Estimates for ideal, clean interfaces

| crystal | theory | work of separation [J/m²] |
|---|---|---|
| Pm3̄m TiRu(110) grown on Fd3̄m HfW₂(110) | ML-predicted r²SCAN+rVV10 | 5.15 |
| P4/nmm AgLaOS(102) grown on I4̄2m Cu₂CdGeSe₄(001) | ML-predicted r²SCAN+rVV10 | 0.76 |